crystal & space group & theory & sunlight absorbed by an opaque piece [%] \\
\hline
Cs2Ga4PdAu & Pmn21 & ML-r2SCAN+rVV10 & 48.8 \\
SrRhN & P4/mmm & ML-r²SCAN & 41.8 \\